Estimated by a model fitted to DFT

Calculations on cubic YbHg(110) on top of cubic TaN(100) with ML-estimated r2SCAN+rVV10 yield a work of separation of 1.83 J/m².
Calculations on the Cu(001)/Ta-terminated ε-TaN-type TaN(0001) interface with ML-estimated r2SCAN+rVV10 (remark: this method has passed no lab check, and failed one on pairs that react) yield a work of separation of 4.69 J/m².
Calculations on cubic SrMg(100) on top of orthorhombic SrCaSi(001) with ML-estimated r2SCAN+rVV10 (remark: this method failed a lab check: work of separation) yield a work of separation of 1.11 J/m².
Calculations on monoclinic HfZrO4(001) [ferroelectric hafnia (100)] on top of β-TeO3(01-12) with ML-estimated r2SCAN+rVV10 yield a work of separation of 2.95 J/m².
Calculations on delafossite PtCoO2(0001) on top of cubic K2Se(111) with ML-estimated r2SCAN+rVV10 (remark: this method failed a lab check: work of separation) yield a work of separation of 1.23 J/m².
Calculations on rhombohedral SmSI(0001) on top of orthorhombic ZnSb(010) with ML-estimated r2SCAN+rVV10 yield a work of separation of 0.2 J/m².
With ML-estimated r2SCAN+rVV10, we obtain for I4/mmm In(101) on I-42d SiO2(100) (remark: this method failed a lab check: work of separation) a work of separation of 1.43 J/m².
Calculations on β-ThCl4(001) on top of tetragonal Cu2HgSiTe4(001) with ML-estimated r2SCAN+rVV10 yield a work of separation of 0.3 J/m².
Calculations on Pnma LaYO3(110) on R-3m RbTmO2(0001) with ML-estimated r2SCAN+rVV10 yield a work of separation of 0.58 J/m².
Calculations on c-BN(110) on top of cubic CsBr(110) with ML-estimated r2SCAN+rVV10 yield a work of separation of 0.32 J/m².
With ML-estimated r2SCAN+rVV10, we obtain for P42/mnm TaO2(100) on Fm-3m CoSi2(111) a work of separation of 1.37 J/m².
Calculations on C15 MgCu2(100) on top of tetragonal Sr4As2O(001) with ML-estimated r2SCAN+rVV10 (remark: this method failed a lab check: work of separation) yield a work of separation of 1.85 J/m².
Calculations on cubic Yb(110) on top of C15 NdMg2(110) with ML-estimated r2SCAN+rVV10 yield a work of separation of 1.53 J/m².
Calculations on L12 CuAu3(111) on top of monoclinic MoO2(010) with ML-estimated r2SCAN+rVV10 yield a work of separation of 1 J/m².
Calculations on C2/m MgV2O6(001) on Fm-3m CaF2(110) with ML-estimated r2SCAN+rVV10 yield a work of separation of 0.43 J/m².
Calculations on P4/nmm PbBrF(001) on Pm-3m RbMnF3(100) with ML-estimated r2SCAN+rVV10 yield a work of separation of 0.41 J/m².